Estimates for ideal, clean interfaces

At the ML-predicted r2SCAN+rVV10 level, Cmcm Y3Ge4(001) on P4/mbm YB4(100) shows a separation work of 1.96 J m⁻².
According to ML-predicted r2SCAN+rVV10, FePt(101) [P4/mmm] on a Hf2S(0001) [P63/mmc] substrate has a separation work of 4.38 J m⁻².
At the ML-predicted r2SCAN+rVV10 level, K3OI(110) [Pm-3m] on a TiCoSb(110) [F-43m] substrate shows a separation work of 0.47 J m⁻².
According to ML-predicted r2SCAN+rVV10, CaF2(111) [Fm-3m] on a Ca4Sb2O(001) [I4/mmm] substrate has a separation work of 0.48 J m⁻².
At the ML-predicted r2SCAN+rVV10 level, Fm-3m ScSe(100) on I4/mmm Gd2BiO2(001) shows a separation work of 1.71 J m⁻².
At the ML-predicted r2SCAN+rVV10 level, P63/mmc Ru(10-11) on R-3m RbHoS2(0001) (remark: this method failed a lab check: work of separation) shows a separation work of 0.42 J m⁻².
According to ML-predicted r2SCAN+rVV10, Tm2O2S(0001) [P-3m1] on a CaMg2N2(0001) [P-3m1] substrate has a separation work of 1.91 J m⁻².
According to ML-predicted r2SCAN+rVV10, Sb(01-15) [R-3m] on a MgV2O6(001) [C2/m] substrate (remark: this method failed a lab check: work of separation) has a separation work of 0.27 J m⁻².
At the ML-predicted r2SCAN+rVV10 level, Ni3N(0001) [P6322] on a Sm2O2S(0001) [P-3m1] substrate (remark: this method failed a lab check: work of separation) shows a separation work of 1.84 J m⁻².
At the ML-predicted r2SCAN+rVV10 level, K(110) on CoSi2(111) (fluorite structure) (remark: this method has passed no lab check, and failed one on pairs that react) shows an ideal work of separation (W_sep) of 1.28 J m⁻².
According to ML-predicted r2SCAN+rVV10, TiSi2(111) [Fddd] on a Hf3Si2(111) [P4/mbm] substrate has a separation work of 3.3 J m⁻².
At the ML-predicted r2SCAN+rVV10 level, CoGe(001) [C2/m] on a Ca(111) [Fm-3m] substrate shows a separation work of 2.68 J m⁻².
According to ML-predicted r2SCAN+rVV10, Pd2Ge(11-21) [P-62m] on a Ta5Si3(110) [I4/mcm] substrate has a separation work of 3.8 J m⁻².
According to ML-predicted r2SCAN+rVV10, PtAl(110) [P213] on a ZnGa2O4(110) [Fd-3m] substrate (remark: this method failed a lab check: work of separation) has a separation work of 2.06 J m⁻².
At the ML-predicted r2SCAN+rVV10 level, I4/mcm Cr5B3(001) on Pnma BiCuS2(001) (remark: this method failed a lab check: work of separation) shows a separation work of 3.63 J m⁻².
At the ML-predicted r2SCAN+rVV10 level, Ca(001) on MoN-ended MoN(11−20) (δ-MoN structure) (remark: this method has passed no lab check, and failed one on pairs that react) shows an ideal work of separation (W_sep) of 2.14 J m⁻².